| Formula | Space group | Method | Result |
|---|---|---|---|
| Sr3BaF8 | P1 | ML-r²SCAN | high-frequency dielectric constant ε∞ 2.21 |
| Nb2SrO6 | P-3 | ML-HSE06, on the structure from r2SCAN+U | HSE06 electronic dielectric constant 3.82 |
| Ti4ZrZn5O15 | R-3m | ML-HSE06 | high-frequency dielectric constant ε∞ 4.70 |
| BeLi4F6 | P-1 | ML-HSE06 | high-frequency dielectric constant ε∞ 1.86 |
| Al2ScO6 | P-1 | ML-HSE06, on the structure from r2SCAN+U | HSE06 electronic dielectric constant 3.23 |
| Ti2CoMgO6 | R3 | ML-HSE06, on the structure from r2SCAN+U | high-frequency dielectric constant ε∞ 4.68 |
| MoLa2O6 | C2/c | ML-r2SCAN+U | high-frequency dielectric constant ε∞ 4.38 |
| CrBiBa2O6 | R3m | ML-r2SCAN+U and HSE06 | high-frequency dielectric constant ε∞ 5.29 |
| Ga2Se3O9 | Imma | ML-r²SCAN | r2SCAN-calculated ε_inf 3.54 |
| InScRbLiSe4 | I-4 | ML-r²SCAN | r2SCAN-calculated ε_inf 4.67 |
| Fe2Tl3S4 | Pnma | ML-r²SCAN | high-frequency dielectric constant ε∞ 8.8 |
| Zr3Mn2GeO11 | P-1 | ML-HSE06, on the structure from r2SCAN+U | high-frequency dielectric constant ε∞ 4.74 |